Learned estimates of DFT results for real and hypothetical materials (not first-principles results):

When ZnMg(AsO₄)F [C2/c] is calculated with ML-DFT (r2SCAN), the DOS effective mass md* of the conduction band is 0.40 m0.
When AuSbCl₆ [C2/m] is calculated with ML-r2SCAN+rVV10, the DOS effective mass md* of the conduction band is 1.81 m0.
When BiRhFeO₅ [P2₁/c] is calculated with ML-r2SCAN+U, the DOS effective mass md* of the conduction band is 5.2 m0.
We ran ML-DFT (r2SCAN) on NaPr₃Ge₄O₁₃ [P1̄] and found that its DOS effective mass md* of the conduction band is 0.45 m0.
We ran ML-r2SCAN+rVV10 on Ag2ZnSeCl2 [Cmc21] and found that its DOS effective mass md* of the conduction band is 0.267 m0.
When KMgSbS₃ [P2₁/m] is calculated with ML-r2SCAN+rVV10, the DOS effective mass md* of the conduction band is 1.21 m0.
When Rb₅NpCl₈ [Cmmm] is calculated with ML-r2SCAN+U+rVV10, the DOS effective mass md* of the conduction band is 17.4 m0.
We ran ML-DFT (r2SCAN) on CaMgMo₂S₈ [I4̄m2] and found that its DOS effective mass md* of the conduction band is 1.13 m0.
When Li₆TeO₆ [R3̄] is calculated with ML-DFT (r2SCAN), the DOS effective mass md* of the conduction band is 0.68 m0.
We ran ML-DFT (r2SCAN) on KAu₃Cr₂O₈(OH)₆ [P3̄m1] and found that its DOS effective mass md* of the conduction band is 5.3 m0.
We ran ML-DFT (r2SCAN) on RbCrTe₂ [R3̄m] and found that its DOS effective mass md* of the conduction band is 1.11 m0.
When CdZrF₆ [R3̄] is calculated with ML-DFT (r2SCAN), the DOS effective mass md* of the conduction band is 0.75 m0.
When LiBaCoF₆ [P3̄1c] is calculated with ML-DFT (r2SCAN), the DOS effective mass md* of the conduction band is 35 m0.
We ran ML-r2SCAN+rVV10 on Si₄₄H₃₀N₄ [P1̄] and found that its DOS effective mass md* of the conduction band is 2.12 m0.
We ran ML-DFT (r2SCAN) on SrCu₄O₃ [Pbcn] and found that its DOS effective mass md* of the conduction band is 2.17 m0.
When Li₉Ca₇PuAu₇F₄₈ [P3̄1c] is calculated with ML-r2SCAN+U, the DOS effective mass md* of the conduction band is 17.2 m0.
When Mg3CoO4 [C2/m] is calculated with ML-r2SCAN+U, the DOS effective mass md* of the conduction band is 15.2 m0.
We ran ML-r2SCAN+U on CeCoB₃O₇ [Cmme] and found that its DOS effective mass md* of the conduction band is 10.0 m0.
We ran ML-DFT (r2SCAN) on K₃RbBaTe₃O₁₂ [C2] and found that its DOS effective mass md* of the conduction band is 0.61 m0.
We ran ML-r2SCAN+U+rVV10 on CsRb₂MnCl₅ [I4/mcm] and found that its DOS effective mass md* of the conduction band is 7.4 m0.
When C₁₉H₁₈N₂ [P1̄] is calculated with ML-r2SCAN+rVV10, the DOS effective mass md* of the conduction band is 5.8 m0.
When BaGd₂Te₄ [Pnma] is calculated with ML-r2SCAN+rVV10, the DOS effective mass md* of the conduction band is 0.53 m0.
When K₂SnP₂S₆ [P3̄] is calculated with ML-r2SCAN+rVV10, the DOS effective mass md* of the conduction band is 0.86 m0.
When CsCuZrF₇ [Cmcm] is calculated with ML-DFT (r2SCAN), the DOS effective mass md* of the conduction band is 11.8 m0.
We ran ML-r2SCAN+rVV10 on RbSbAs₃ClO₆ [P1̄] and found that its DOS effective mass md* of the conduction band is 2.8 m0.
When NbTl₃Sn₂F₁₁ [Cm] is calculated with ML-DFT (r2SCAN), the DOS effective mass md* of the conduction band is 4.8 m0.
When Y2V2O7 [C2/c] is calculated with ML-r2SCAN+U, the DOS effective mass md* of the conduction band is 4.7 m0.
We ran ML-DFT (r2SCAN) on Tl₂NiGeO₅ [P2₁/m] and found that its DOS effective mass md* of the conduction band is 0.45 m0.
When Sr₂FePSe₅ [Pnma] is calculated with ML-r2SCAN+rVV10, the DOS effective mass md* of the conduction band is 4.8 m0.
When KNa₂LaBr₆ [R3] is calculated with ML-r2SCAN+rVV10, the DOS effective mass md* of the conduction band is 45 m0.
When CsAgTeCl₆ [P312] is calculated with ML-DFT (r2SCAN), the DOS effective mass md* of the conduction band is 3.5 m0.
When BaTiSe3 [C2/c] is calculated with ML-r2SCAN+rVV10, the DOS effective mass md* of the conduction band is 1.89 m0.